At the ML-r2SCAN level, Ga3IrAl2 (Cmc21) shows a resistivity times mean free path along best axis of 14.8 ×10⁻¹⁶ Ω m².
At the ML-r2SCAN level, AgMnBaSe4 (silver manganese barium selenide) (Imma) shows a resistivity times mean free path along best axis of 37.4 ×10⁻¹⁶ Ω m².
At the ML-r2SCAN level, intermetallic Ni2Mg7Ga2 (C2/m) shows a resistivity times mean free path along best axis of 14.2 ×10⁻¹⁶ Ω m².
At the ML-r2SCAN level, intermetallic Zr20Fe10Co3 (Amm2) shows a resistivity times mean free path along best axis of 22.0 ×10⁻¹⁶ Ω m².
At the ML-r2SCAN+rVV10 level, Nb11O13 (niobium oxide) (P4/mmm) shows a resistivity times mean free path along best axis of 21.2 ×10⁻¹⁶ Ω m².
At the ML-r2SCAN level, ZrMn3Al3V2Ag (I-4) shows a resistivity times mean free path along best axis of 24.4 ×10⁻¹⁶ Ω m².
At the ML-r2SCAN level, MoB (Pnma) shows a resistivity times mean free path along best axis of 7.1 ×10⁻¹⁶ Ω m².
At the ML-r2SCAN level, Sc2CuGe2 (C2/m) shows a resistivity times mean free path along best axis of 19.9 ×10⁻¹⁶ Ω m².
At the ML-r2SCAN level, Hf3W2MoB4 (hafnium tungsten molybdenum boride) (Amm2) shows a resistivity times mean free path along best axis of 11.9 ×10⁻¹⁶ Ω m².
According to ML-r2SCAN+U, Sr2MnRuS6 (strontium manganese ruthenium sulfide) (I4/m) has a resistivity times mean free path along best axis of 40.8 ×10⁻¹⁶ Ω m².
According to ML-r2SCAN, Fe6Co5Si (iron cobalt silicide) (Imm2) has a resistivity times mean free path along best axis of 11.3 ×10⁻¹⁶ Ω m².
At the ML-r2SCAN level, ScTi2PC (P4/mmm) shows a resistivity times mean free path along best axis of 18.4 ×10⁻¹⁶ Ω m².
According to ML-r2SCAN, Ca4SrGaPd5 (P-6m2) has a resistivity times mean free path along best axis of 18.0 ×10⁻¹⁶ Ω m².
At the ML-r2SCAN level, Ti2InCu2SnSe6 (P3m1) shows a resistivity times mean free path along best axis of 39.3 ×10⁻¹⁶ Ω m².
At the ML-r2SCAN+rVV10 level, Ba14Y2Zn3Bi8 (C2/m) shows a resistivity times mean free path along best axis of 73 ×10⁻¹⁶ Ω m².
At the ML-r2SCAN level, MnPd12Ge3 (manganese palladium germanide) (P4/mmm) shows a resistivity times mean free path along best axis of 18.1 ×10⁻¹⁶ Ω m².